Approximate values: calculated results with some random noise added.

The approximate r²SCAN+rVV10 with HSE06 band edges p-type Schottky barrier height for single-layer MoS2/TiN(110) (remark: this method failed a lab check: a barrier's change between two contacts, against spectra) is about 1.7 eV.
Entry for interstitial Br (Br_i) diffusion in wurtzite GaN (P6_3mc, hexagonal, charge state -1): approximate HSE06 migration energy (Em) for three-dimensional transport = 1.36 eV.
System: Fm-3m PbS(110) on top of R-3c PrAlO3(11-20) (remark: 4f levels left out); functional: approximate r²SCAN+rVV10 with HSE06 band edges; CBO (film relative to the substrate): about -2.42 eV.
We report the approximate r²SCAN+rVV10 work of separation for F-43m GaAs(111)B grown on Pnma PbBr2(001) as 0.64 J m⁻².
Turning to a Be_Al-Si_Al pair in wurtzite AlN (remark: at or just beyond a band edge in HSE06), the approximate r2SCAN transition level ε(0/−2) measured from the VBM amounts to about 5.4 eV.
Method: approximate HSE06; property: complex binding energy (> 0 is attractive) for neutral pair from neutral constituents; structure: a V_Si-H_i pair in diamond cubic Si; value: about 2.4 eV.
Modelling I4/mcm Mo5Si3(110) grown on I23 Bi12GeO20(100) (remark: this method failed a lab check: work of separation) with approximate r²SCAN+rVV10, one finds that the work of separation is about 2.23 J m⁻².
With exchange and correlation described by approximate HSE06 with spin–orbit coupling, the VBO (first layer relative to the second layer) for the interface of MgS with ZnMgS (Zn content 18.75%), (001) orientation, at the in-plane lattice constant of GaAs is -0.13 eV.
At the approximate r²SCAN+rVV10 with HSE06 band edges level, the VBO (film relative to the substrate) for Pnma Sr3SiO(100) on top of F-43m InP(110) is -0.2 eV.
For ZnS0.875Te0.125/Hg0.125Zn0.875S on ZnS0.875Te0.125(001), we find the approximate HSE06 with spin–orbit coupling CBO (second layer relative to the first layer) to be about -0.40 eV.
Q: What is the approximate r2SCAN work of adhesion Wad for rigid separation for the PdRu/amorphous HfSiO4 interface (remark: a learned potential made the glass)? A: 1.08 J m⁻².
